These calculated values have been blurred a little, so none is exact.

Question: For B for Si in plane 1 (site 3, with 3 Ti and 3 Si as neighbours) at a contact of amorphous Ti0.50Si0.50 on Si, sample 23, what is the energy of segregation from the bulk in approximate HSE06 + SOC? Answer: about -0.86 eV.
The approximate HSE06 (VASP, unrelaxed) prediction for the energy of segregation from the bulk of P_Si at the a-Ti0.50(Si,Ge)0.50/Si0.5Ge0.5 contact (sample 12, plane 3, site 2, neighbours: 2 Ge, 2 Si) is -0.84 eV.
For the energy of segregation from the bulk of substitutional Ga on Si site 4 of plane 4, with 4 Si nearest neighbors, in sample 9 of an amorphous Ti0.50Si0.50 contact to Si, approximate r²SCAN (Ansatz, unrelaxed, k points: 4) yields -1.0 eV.
With the approximate HSE06 + SOC functional, the energy of segregation from the bulk for In_Si at the a-Ti0.33(Si,Ge)0.67/Si0.5Ge0.5 contact (sample 4, plane 2, site 1, neighbours: 1 Ge, 3 Si) works out to about -1.3 eV.
For B for Si in plane 4 (site 1, with 1 Ge and 3 Si as neighbours) at a contact of amorphous Ti0.50(Si,Ge)0.50 on Si0.5Ge0.5, sample 3, the energy of segregation from the bulk at the approximate r²SCAN (VASP, relaxed) level of theory is about -0.01 eV.
Applied to Sb_Si at the a-Ti0.33(Si,Ge)0.67/Si0.5Ge0.5 contact (sample 4, plane 4, site 1, neighbours: 1 Ge, 3 Si), approximate r²SCAN (VASP, relaxed, force limit: 0.015, k points: 4, spin orbit: False) gives the energy of segregation from the bulk as 0.15 eV.
